ML-r²SCAN+rVV10 predicts that non-crystalline Sb₂₁Se₅₃S₂₆ (remark: a learned potential made the glass) has a density (d) of 4.29 g/cm^3.
ML-r²SCAN+rVV10 predicts that non-crystalline Si₀.₄₇Ba₀.₄₅Al₀.₀₈O₀.₇₅₅N₀.₅₀₃ (remark: a learned potential made the glass) has a density (d) of 4.35 g/cm^3.
ML-r²SCAN+rVV10 gives non-crystalline Sr₅Te₇₁Se₂₄ (remark: a learned potential made the glass) a density (d) of 5.46 g/cm^3.
ML-r²SCAN+rVV10 predicts that non-crystalline 33.3Al₂O₃-45SiO₂-21.7La₂O₃ (mol%) (remark: a learned potential made the glass) has a density (d) of 3.99 g/cm^3.
ML-r²SCAN+rVV10 predicts that non-crystalline Si₀.₉₇Mg₀.₀₃O₀.₈₈₄N₀.₇₂₄ (remark: a learned potential made the glass) has a density (d) of 2.69 g/cm^3.
ML-r²SCAN+rVV10 gives amorphous K62N38 oxide (remark: a learned potential made the glass) a density (d) of 3.23 g/cm^3.
ML-r²SCAN+rVV10 gives amorphous S71B29 oxynitride with 38% N (remark: a learned potential made the glass) a density (d) of 2.91 g/cm^3.
ML-r²SCAN+rVV10 gives non-crystalline As₁₆Ga₁₀Se₇₄ (remark: a learned potential made the glass) a density (d) of 4.42 g/cm^3.